# Output of a DFT surrogate for possibly hypothetical materials (not calculations)

N on Se's site in Bi3SbSe6 (R-3m) was studied in ML-r2SCAN+rVV10 with HSE06 band edges (remark: further charges may be stable), where its transition level above valence band (0/-1) equals 0.0 eV.
V_{O} in kotoite-type cadmium orthoborate was studied in ML-r2SCAN with HSE06 band edges (remark: further charges may be stable), where its transition level above valence band (0/-1) equals 3.5 eV.
Within ML-r2SCAN+rVV10 with HSE06 band edges, C_{As} in CdIn2ZrAs4 (I-42m, No. 121) (remark: further charges may be stable) is found to have a transition level above valence band (0/-1) of 0.0 eV.
Within ML-DD-RSH-CAM, K_{Mg} in Mg2GaPN4 (Pmn21, No. 31) (remark: further charges may be stable) is found to have a transition level above valence band (0/-1) of 1.7 eV.